## non-crystalline (Al2O3)0.55(GeO2)0.31(SiO2)0.14
ML-r2SCAN results
remark: a learned potential made the glass
static dielectric constant: 8.3

## amorphous Hf68Al32 oxynitride with 54% N
ML-r2SCAN results
remark: a learned potential made the glass
static dielectric constant: 20.4

## non-crystalline Nb19Te81 (at.%)
ML-r2SCAN results
remark: a learned potential made the glass
static dielectric constant: 29.1

## amorphous Al53Hf22Fe15Y10 oxide
ML-r2SCAN results
remark: a learned potential made the glass
static dielectric constant: 13.1

## non-crystalline (La2O3)0.307(HfO2)0.353(SiO2)0.34
ML-r2SCAN results
remark: a learned potential made the glass
static dielectric constant: 17.5

## amorphous W53Sb37Ti10 oxide
ML-r2SCAN results
remark: a learned potential made the glass
static dielectric constant: 13.5

## amorphous Si76Al18B6 oxynitride with 19% N
ML-r2SCAN results
remark: a learned potential made the glass
static dielectric constant: 5.07

## non-crystalline (SnO2)0.739(ZrO2)0.174(Ga2O3)0.087
ML-r2SCAN results
remark: a learned potential made the glass
static dielectric constant: 15.2

## non-crystalline (K2O)0.309(B2O3)0.268(SiO2)0.374(Al2O3)0.049
ML-r2SCAN results
remark: a learned potential made the glass
static dielectric constant: 5.75

## non-crystalline (SnO2)0.765(Ga2O3)0.179(In2O3)0.056
ML-r2SCAN results
remark: a learned potential made the glass
static dielectric constant: 14.0

## non-crystalline Ge23As13Te26Se38 (at.%)
ML-r2SCAN results
remark: a learned potential made the glass
static dielectric constant: 13.5

## non-crystalline La0.91Zr0.09O0.976N0.379
ML-r2SCAN results
remark: a learned potential made the glass
static dielectric constant: 27.8

## non-crystalline Hf0.45Ge0.29Zr0.26O1.195N0.537
ML-r2SCAN results
remark: a learned potential made the glass
static dielectric constant: 19.8

## a-Y0.49Sr0.3Te0.13Hf0.08O1.455
ML-r2SCAN results
remark: a learned potential made the glass
static dielectric constant: 16.3

## non-crystalline (SnO2)0.815(SiO2)0.127(Ga2O3)0.058
ML-r2SCAN results
remark: a learned potential made the glass
static dielectric constant: 13.2

## amorphous Hf61Cu27Al12 oxide
ML-r2SCAN results
remark: a learned potential made the glass
static dielectric constant: 17.5

## amorphous Ge44S47Te9
ML-r2SCAN results
remark: a learned potential made the glass
static dielectric constant: 15.4

## non-crystalline (TiO2)0.503(ZrO2)0.45(Ta2O5)0.047
ML-r2SCAN results
remark: a learned potential made the glass
static dielectric constant: 26.1

## non-crystalline (Al2O3)0.708(Bi2O3)0.179(SrO)0.113
ML-r2SCAN results
remark: a learned potential made the glass
static dielectric constant: 11.7

## amorphous P35As10S55
ML-r2SCAN results
remark: a learned potential made the glass
static dielectric constant: 7.9

## non-crystalline (In2O3)0.331(P2O5)0.282(SnO2)0.387
ML-r2SCAN results
remark: a learned potential made the glass
static dielectric constant: 10.9

## amorphous Ta50W27Nb23 oxide
ML-r2SCAN results
remark: a learned potential made the glass
static dielectric constant: 17.1

## non-crystalline In55Se45 (at.%)
ML-r2SCAN results
remark: a learned potential made the glass
static dielectric constant: 25.5

## amorphous Si53Hf47 oxide
ML-r2SCAN results
remark: a learned potential made the glass
static dielectric constant: 8.6